According to an ML model of a dielectric-dependent hybrid + spin-orbit coupling, the interface of PbZrO3 with PbSnO3 on a (001) GdScO3 substrate (remark: this method failed a lab check) has a valence band offset of the first layer with respect to the second layer of 0.39 eV.

At the ML model of a dielectric-dependent hybrid + spin-orbit coupling level, CaZrO3/SrHfO3 on Ca0.5Pb0.5SnO3(001) (remark: this method failed a lab check) shows a valence band offset of the first layer with respect to the second layer of 0.04 eV.

According to an ML model of a dielectric-dependent hybrid + spin-orbit coupling, the interface of BiLuO3 with Ca0.5Pb0.5SnO3 on a (001) LaScO3 substrate (remark: this method failed a lab check) has a valence band offset of the first layer with respect to the second layer of 0.45 eV.

At the ML model of a dielectric-dependent hybrid + spin-orbit coupling level, the interface of β-(Al0.75Ga0.25)2O3 with β-(Al0.75In0.25)2O3 on a (010) β-Ga2O3 substrate (remark: this method failed a lab check) shows a valence band offset of the first layer with respect to the second layer of 0.12 eV.

At the ML model of a dielectric-dependent hybrid + spin-orbit coupling level, the interface of Sr0.5Pb0.5HfO3 with Sr0.5Ca0.5HfO3 on a (001) K0.5Na0.5NbO3 substrate (remark: this method failed a lab check) shows a valence band offset of the first layer with respect to the second layer of 1.21 eV.

According to an ML model of a dielectric-dependent hybrid + spin-orbit coupling, La0.5Y0.5Al0.5Sc0.5O3/K0.5Ag0.5NbO3 on SrTiO3(001) (remark: this method failed a lab check) has a valence band offset of the first layer with respect to the second layer of -0.64 eV.

At the ML model of a dielectric-dependent hybrid + spin-orbit coupling level, the interface of KNbO3 with La0.5Y0.5Al0.25Sc0.75O3 on a (001) SrTiO3 substrate (remark: this method failed a lab check) shows a valence band offset of the first layer with respect to the second layer of -0.03 eV.

At the ML model of a dielectric-dependent hybrid + spin-orbit coupling level, SrSn0.75Ti0.25O3/KTa0.5Nb0.5O3 on KNb0.5Sb0.5O3(001) (remark: this method failed a lab check) shows a valence band offset of the first layer with respect to the second layer of -0.30 eV.